{"compound": "hexagonal MoS2(0001) covered by cubic YB12(111), fit 2", "method": "ML-r2SCAN+rVV10 with HSE06 band edges", "remark": "this method failed a lab check", "n-type SBH [eV]": 0.77}
{"compound": "trigonal La2O3(0001)/tetragonal Fe2B(101)", "method": "ML-r2SCAN+rVV10", "remark": "this method failed a lab check", "work of interfacial separation [J/m²]": 1.68}
{"compound": "HfCoAg2", "space_group": "Cmcm", "method": "ML-r²SCAN", "average linear thermal expansivity at T = 300 K [10⁻⁶/K]": 13.2}
{"compound": "Y0.5Bi0.5Al0.25In0.75O3/Ba0.5Sr0.5Hf0.25Ti0.75O3 heterostructure grown on SrTiO3(001)", "method": "an ML model of a dielectric-dependent hybrid + SOC", "remark": "this method failed a lab check", "CBO (second layer − the first layer) [eV]": -1.45}
{"compound": "orthorhombic InSb9Sr11", "space_group": "#45", "system": "vacancy on the Sb sublattice", "method": "ML-DD-RSH-CAM", "remark": "further charges may be stable", "(0/-1) thermodynamic transition level above the valence band edge [eV]": 1.22}
{"compound": "Sc3TlGe4O14", "space_group": "P4/mmm", "system": "Ge vacancy", "method": "ML-HSE06", "remark": "further charges may be stable", "(+1/0) thermodynamic transition level above the valence band edge [eV]": 1.32}
{"compound": "tetragonal EuGd3Ge4O14", "space_group": "#84", "method": "ML-HSE06", "electronic contribution to the dielectric constant": 3.76}
{"compound": "a-La-Hf-O-N (cation ratio La:Hf = 54:46, N/(N+O) = 0.79)", "method": "ML-r2SCAN with HSE06's shift", "remark": "a learned potential made the glass; this method failed a lab check", "estimated Tauc gap [eV]": 2.74}
{"compound": "triclinic Ag2AsKO4", "space_group": "#1", "system": "O-site N", "method": "ML-HSE06", "remark": "further charges may be stable", "(0/-1) thermodynamic transition level above the valence band edge [eV]": 1.36}
{"compound": "Re(0001)–ZnO(11−20) interface", "method": "ML-r2SCAN+rVV10 with HSE06 band edges", "n-type SBH [eV]": -0.01}
{"compound": "In2SiO3", "space_group": "Cmm2", "system": "O migration by the interstitial mechanism, path: the easiest", "method": "ML-r2SCAN on a learned potential's paths", "migration barrier [eV]": 0.73}
{"compound": "trigonal MoO6Rh2", "space_group": "#162", "system": "(10-10) surface plane", "method": "ML-r²SCAN", "r2SCAN-calculated adsorption energy E_ads for NH3 [eV]": -1.68}
{"compound": "orthorhombic AsBrCaHg", "space_group": "#51", "method": "ML-HSE06", "electronic contribution to the dielectric constant": 5.67}
{"compound": "Cd3Rh on amorphous SiO2", "method": "ML-r²SCAN", "remark": "a learned potential made the glass", "work per unit area to separate the interface without relaxation [J/m²]": 0.17}
{"compound": "Sr solute in Cu at 450 K", "method": "ML-r²SCAN", "intergranular segregation free energy [eV]": -1.99}
{"compound": "orthorhombic CdP2Sr2", "space_group": "#36", "method": "ML-HSE06", "electronic contribution to the dielectric constant": 7.78}